Properties predicted by machine learning for possibly hypothetical materials (not first-principles results).

We ran ML-r²SCAN+rVV10 on BeCl2 (110) (Cmce) and found that its valence band maximum below the vacuum level is 8.1 eV.
When RbF·2H2O (Pmc21) is calculated with ML-r²SCAN+rVV10 (remark: without LO-TO splitting), the highest Γ-point phonon frequency is 3655 cm^-1.
When YBO2Se (Cmc21) is calculated with ML-DFT-r2SCAN, the total (electronic + ionic) dielectric constant is 9.
When H_i in ZnP2O6 (Pbcn) is calculated with an ML model of the study of a defect (r²SCAN, against HSE06's band edges) (remark: further charges may be stable), the ΔEf of the defect at midgap under optimal growth conditions for its formation is 1.0 eV.
We ran ML-DFT-r2SCAN on Ti4SiB4N (R3m) and found that its room-temperature resistivity is 24 μΩ-cm.
We ran ML-DFT-r2SCAN on GdTiSn (20-21) (P-62m) and found that its E_surf is 1.3 J/m2.
We ran ML-DFT-HSE06 on CuCdO2 (P21/c) and found that its predicted bandgap is 2.3 eV.
We ran ML-PBE0 on ZnF2 (P213) and found that its high-frequency dielectric constant is 2.2.
We ran ML-DFT-HSE06 on C18H26Ba4N6O14 (P-1) and found that its predicted bandgap is 5.3 eV.
We ran ML-DFT-r2SCAN on the (201) surface of KBrO4 (Pnma) and found that its valence band maximum below the vacuum level is 7.9 eV.
When titanium diselenide/bismuth oxychloride monolayer is calculated with ML-r²SCAN+rVV10 with HSE06 band edges (remark: this method failed a lab check), the Schottky barrier Φn is 0.8 eV.
When MgGa2Se4 (I-4) is calculated with ML-r²SCAN+rVV10, the compression modulus is 40 GPa.